Estimates, from a fitted model

# ML-estimated fundamental band gap [electron volts]; ML-estimated Young modulus [GPa]; ML-estimated Debye temperature [K]; ML-estimated static dielectric constant; ML-estimated ΔH_f [eV/atom]
PdBr<sub>4</sub> (palladium bromide): 1.1 18.8 130 6.5 -0.26
Li<sub>2</sub>Hg<sub>3</sub>Se<sub>4</sub> (lithium mercury selenide): 1.2 42.2 170 18.8 -0.61
Y<sub>2</sub>ClIO<sub>2</sub>: 5.0 61 250 10.8 -3.26
Al<sub>0.2</sub>Fe<sub>0.8</sub>BiI<sub>6</sub> (aluminum iron bismuth iodide): 1.5 17.0 110 8.1 -0.40
CoP<sub>1.94</sub>Bi<sub>0.06</sub>: 0.33 290 640 30.0 -0.47
La<sub>2</sub>ZrSe<sub>5</sub> (lanthanum zirconium selenide): 1.1 87 250 27.2 -2.01
EuSmNa<sub>0.2</sub>Cu<sub>0.8</sub>S<sub>3</sub>: 1.7 78 270 15.0 -1.97
Cs<sub>3</sub>Bi<sub>1.8</sub>Sb<sub>0.2</sub>Br<sub>9</sub>: 2.6 17.8 120 12.0 -1.35
GaCaBaGeN: 0.69 83 290 23.3 -0.76
Ag<sub>3</sub>NdV<sub>2</sub>O<sub>8</sub> (silver neodymium vanadium oxide) [Cc]: 2.5 64 270 12.2 -2.01
CaMg1.76Zn0.24N2 [P-3m1]: 3.1 176 620 15.5 -0.97
Ni<sub>3</sub>Dy<sub>4</sub>O<sub>9</sub> (nickel dysprosium oxide): 2.5 178 380 17.9 -2.85
Cu0.68Al0.16Ga0.48Ge0.35S2 [I-42d]: 2.3 82 340 9.4 -0.71
CsAl0.25Gd0.75CdTe3: 2.1 25.7 130 11.1 -1.12
Ti<sub>1.88</sub>Se<sub>0.12</sub>FeO<sub>5</sub>: 1.6 174 560 24.4 -2.75
Ca<sub>2</sub>PdTi<sub>2</sub>O<sub>8</sub> (calcium palladium titanium oxide): 2.1 152 500 26.7 -2.80
K0.06Rb1.94PbF6: 5.1 24.1 170 6.8 -2.57
HfCe2AgSe4: 1.0 81 220 16.6 -1.63
Ba<sub>2</sub>ZnSe<sub>2.85</sub>S<sub>0.15</sub> [Pnma]: 2.7 58 210 12.4 -1.85
RbLi0.85Tl0.15Te: 2.2 26.1 160 9.4 -1.12
AlS0.4Te0.6: 2.0 51 240 11.3 -0.71
Ga<sub>0.71</sub>In<sub>0.29</sub>As<sub>0.9</sub>Sb<sub>0.1</sub>: 0.9 92 290 14.3 -0.34
Sr<sub>2</sub>TiNiO<sub>6</sub> (strontium titanium nickel oxide): 1.5 229 500 49.1 -2.67
NaPSe<sub>2</sub>: 2.1 28.5 200 11.6 -0.60
Hg<sub>2</sub>V<sub>2</sub>H<sub>4</sub>O<sub>9</sub>: 3.0 47.8 250 11.1 -1.41
Rb<sub>6</sub>NO<sub>5</sub>Br: 3.1 20.6 160 6.4 -1.43
K<sub>2</sub>Se<sub>6</sub>Hg<sub>0.2</sub>Ge<sub>2</sub>Zn<sub>0.8</sub>: 2.2 29.8 170 9.4 -0.77
Cs2NiGeO4: 3.5 50 240 8.1 -1.78
BiTl<sub>4</sub>SbBr<sub>12</sub>: 2.2 19.0 110 16.4 -0.78
ZnMn<sub>6</sub>Sr<sub>2</sub>Si<sub>5</sub>S<sub>19</sub>: 2.8 61 310 10.7 -1.15
MnO<sub>5</sub>W<sub>2</sub>: 1.6 177 380 13.5 -2.06
Ta<sub>2</sub>Tl<sub>3</sub>AsS<sub>11</sub>: 1.8 29.2 170 15.1 -0.57